Cd2Zr3O8 (cadmium zirconium oxide) (P63mc), (11-20) slab / ML-RPBE / RPBE ΔE_ads(*N): 2.17 eV
CsLaCr2Te7 (cesium lanthanum chromium telluride) (P2/m), (012) slab / ML-DFT (r2SCAN) / E_vac − EF: 4.58 eV
Hf-Co-Al compound HfCo6Al6 (Imm2) / ML-hybrid DFT (HSE06) / predicted energy band gap: 0.00 eV
Ga2CdBa5RbSb7 (P21) / ML-r2SCAN+rVV10, quasi-harmonic to first order / average linear CTE at room temperature (r2SCAN): 15.4 10⁻⁶/K
C18H30O24Zn3 (P-1) / ML-r2SCAN+rVV10 / electron effective mass m*: 4.5 m₀
FeGa7Al24N32 (iron gallium aluminum nitride) (Cm) / ML-hybrid DFT (HSE06) / predicted energy band gap: 3.70 eV
Fm-3m Co2MnSi(110) on Fd-3m CoCr2O4(110) / ML-r2SCAN+rVV10 (remark: this method failed a lab check) / work of separation W_sep: 1.94 J m-2
RbCuSb (F-43m) / ML-DFT (r2SCAN) / bulk resistivity at room temperature: 32.1 micro-ohm cm
Cd2MgCa12Sr2Ba (Pmma) / ML-DFT (r2SCAN) / plasma frequency ωp: 1.94 eV
Cs3K12RbNa2P6 (P-1) / ML-DFT (r2SCAN) / static dielectric constant ε0: 14.7
single-layer α-In2Se3 (tetrahedral In down) supported on Al (111) / ML-r2SCAN+rVV10 / unrelaxed work of adhesion: 0.32 J m-2
amorphous SiO2/HfO2 with an oxide layer of 75% Dy and 25% Ho / ML-DFT (r2SCAN) (remark: a learned potential made the glass; this method failed a lab check; the HfO2 is largely crystalline) / ΔVth: -0.374 V
Cr (Im-3m) / ML-DFT (r2SCAN) / orientation-averaged linear expansion coefficient α(300 K): 11.1 10⁻⁶/K
amorphous Ge43S38Te19 / ML-r2SCAN+rVV10 (remark: a learned potential made the glass) / density: 4.10 g cm⁻³
Na3AgS2 (Ibam), neutral S vacancy, S-rich / ML-DFT (r2SCAN) / formation energy: 3.40 eV
Na2ScNpTe4 (P2/m), (201) surface, from the bulk band edges / ML-r2SCAN+rVV10 / valence band maximum below the vacuum level: 4.34 eV
chalcopyrite SnCdSb2(102) surface / ML-r2SCAN+rVV10 / surface energy σ: 0.56 J m-2
ZrO2 (zirconium oxide) (I4/mcm), interchange of one O atom and one Zr atom, charge: 0 / ML-DFT (r2SCAN) / formation energy of a close antisite pair: 11.19 eV
Cs9AuO (cesium gold oxide) (Cmmm) / ML-r2SCAN, from the Fermi surface / average plasma frequency ωp: 1.86 eV
Y2AmO2 (yttrium americium oxide) (I4/mmm), migration of the oxygen vacancy, path: the easiest / ML-r2SCAN on a learned potential's paths / migration barrier: 1.86 eV
amorphous Al2O3-doped SiO2 (11.1 mol% Al2O3) / an ML model of a learned potential / density: 2.25 g cm⁻³
amorphous Si62C34O4 at 2.334 g/cm³ / ML-r2SCAN+rVV10 (remark: a learned potential made the glass) / E: 145 GPa
proustite Ag3AsS3 (11-20) covered by cubic LaRu2 (111) / ML-r2SCAN+rVV10 with HSE06 band edges (remark: this method failed a lab check) / n-type SBH: 0.98 eV
Sn2TeS (P-1), (010) surface / ML-r2SCAN+rVV10 / surface energy σ: 0.27 J m-2
rock-salt LiF (100) deposited on TaN (10-10) [P-62m] / ML-r2SCAN+rVV10 (remark: this method failed a lab check) / work of separation W_sep: 1.26 J m-2
Ge3N4 (Fd-3m), N_Ge / ML-r2SCAN with HSE06 band edges (remark: further charges may be stable) / (1+/0) donor level above the valence band: 1.63 eV
Sc3FeC4 on an InAs (110) substrate / ML-DFT (r2SCAN) / interfacial energy: -0.19 J m-2
SrHfO3–Na0.5Ag0.5Nb0.25Sb0.75O3 heterointerface (substrate: Ba0.5Pb0.5Hf0.5Ti0.5O3(001)) / an ML model of a dielectric-dependent hybrid + spin-orbit coupling (remark: this method failed a lab check) / CBO (Na0.5Ag0.5Nb0.25Sb0.75O3 relative to SrHfO3): -3.20 eV
AlAs1−xSbx (x = 0.4375)–In0.25Al0.5625Ga0.1875As0.3125P0.6875 heterointerface (substrate: InP(001)) / ML-HSE06 + spin-orbit coupling (remark: this method failed a lab check) / VBO (AlAs0.5625Sb0.4375 relative to In0.25Al0.5625Ga0.1875As0.3125P0.6875): 0.31 eV
Ca2Li2Sb15 (calcium lithium antimonide) (R-3m) / ML-DFT (r2SCAN) / bulk resistivity at room temperature: 131 micro-ohm cm
Na2MgSnS4 (sodium magnesium tin sulfide) (I-4) / ML-hybrid DFT (HSE06) / predicted energy band gap: 3.57 eV
amorphous B0.58Hf0.42O0.73N0.65 / ML-DFT (r2SCAN) (remark: a learned potential made the glass) / static dielectric constant ε0: 12.6